Estimates from a network trained on simulations for possibly hypothetical materials:

Crystal	Functional	Density [g/cm³]
amorphous Sb25Ge19Ga16Se40	an ML model of a learned potential	5.15
amorphous Al₀.₄₅Mg₀.₃₁Ta₀.₁₈Si₀.₀₆O₁.₅₅	an ML model of a learned potential	4.20
amorphous Te₀.₆₄Ge₀.₂₆As₀.₁	an ML model of a learned potential	5.27
amorphous Se₀.₇₅Sb₀.₁₅Te₀.₁	an ML model of a learned potential	4.79
amorphous Al₀.₆₈Si₀.₂₆Y₀.₀₆O₁.₆₃	an ML model of a learned potential	2.89
amorphous Si₀.₈₇Ti₀.₁₃Ox	an ML model of a learned potential	2.26
amorphous silicon magnesium oxynitride (Si₀.₈₄Mg₀.₁₆O₁.₃₃₈N₀.₃₃₅)	an ML model of a learned potential	2.51
amorphous lanthanum silicon yttrium oxynitride (La₀.₄₅Si₀.₄₄Y₀.₁₁O₁.₀₈₆N₀.₄₂₂)	an ML model of a learned potential	4.91